Machine-learning estimates for known or invented materials:

## Fm3̄m MgO (100)/P4₂/mmc PtS (101) interface
ML-r2SCAN+rVV10 with HSE06 band edges results
valence band offset of the film with respect to the substrate: -1.83 eV

## Fm-3m RbF(100) on Pca21 ZrO2(100)
ML-r2SCAN+rVV10 with HSE06 band edges results
valence band offset of the film with respect to the substrate: -1.59 eV

## F4̄3m ZnSe (110)/F4̄3m TiNiSn (110) interface
ML-r2SCAN+rVV10 with HSE06 band edges results
valence band offset of the film with respect to the substrate: -1.36 eV

## Fm3̄m Li₂Te (111)/Fm3̄m BaF₂ (111) interface
ML-r2SCAN+rVV10 with HSE06 band edges results
valence band offset of the film with respect to the substrate: 4.98 eV